These calculated values have been blurred a little, so none is exact

* HfZrO4 (space group Pc), vacant O site adjacent to the Ta-on-Hf substitution, an ordered alloy: approximate HSE06 complex binding energy for total charge +3 -0.32 eV
* hexagonal GaN, Al on Ga's site next to B on Ga's site: approximate HSE06 pair binding energy at total charge +1 0.09 eV
* litharge-type SnO, F_O substitution next to Y on the Sn site: approximate HSE06 (remark: F_O–Y_Sn(0) has rearranged away from the named sites) binding energy of the neutral pair 0.75 eV
* w-AlN, Be occupying one Al site next to a vacancy left by a missing N atom: approximate HSE06 binding energy (positive if they attract) (Be_Al(0) + v_N(+2) → Be_Al–v_N(+2)) 2.65 eV
* cubic Y2O3 (space group Ia-3), substitutional germanium on the yttrium sublattice paired with germanium on the yttrium site: approximate HSE06 binding energy (positive if they attract) (Ge_Y(-1) + Ge_Y(-1) → Ge_Y–Ge_Y(-2)) 0.47 eV
* 4H-SiC, Sc on Si's site next to interstitial C: approximate HSE06 complex binding energy, Sc_Si(-1) + C_i(+1) → Sc_Si–C_i(0) 1.1 eV
* monoclinic ZrO2, La at a site normally held by Zr with the N-on-O substitution as its nearest neighbour: approximate HSE06 binding energy for La_Zr(-1) + N_O(-1) → La_Zr–N_O(-2) -0.3 eV
* monoclinic HfO2, Ca_Hf-Cu_i pair: approximate HSE06 binding energy (positive if they attract) (Ca_Hf(-2) + Cu_i(+1) → Ca_Hf–Cu_i(-1)) 0.23 eV